Surrogate-model predictions

[ML-estimated DFT-HSE06] monoclinic ZrO2 (space group P21/c, No. 14), Ge_Zr-Fe_i (remark: shallow levels aren't counted): (1+/1-) charge transition level above the VBM = 3.47 eV
[ML-predicted DFT-HSE06] 4H-SiC (space group P63mc, No. 186), defect pair of a vanadium-for-silicon substitution and a vanadium-for-silicon substitution: complex binding energy (energy released on pairing) for vanadium_Si[0] + vanadium_Si[1+] ⇌ (vanadium_Si-vanadium_Si)[1+] = 0.33 eV
[surrogate DFT-HSE06] alpha-Al2O3 (space group R-3c, No. 167), Fe_Al-Cl_i: complex binding energy (energy released on pairing) for neutral defects = 0.94 eV
[ML-estimated DFT-HSE06] monoclinic HfO2 (space group P21/c), Si on O's site next to W on Hf's site (remark: shallow levels aren't counted): (3-/4-) charge transition level above the VBM = 5.55 eV
[ML-DFT-HSE06] α-quartz SiO2, Fe_Si-V_O: complex binding energy (energy released on pairing) for p-type limit, EF = Ev = 0.55 eV
[estimated DFT-HSE06] diamond cubic Si, Se_Si-Cu_i: complex binding energy (energy released on pairing) for EF = Ev + Eg/2 = 0.31 eV
[surrogate DFT-HSE06] wurtzite GaN (space group P63mc, No. 186), Li_i-Ni_i: complex binding energy (energy released on pairing) for p-type limit, EF = Ev = -0.87 eV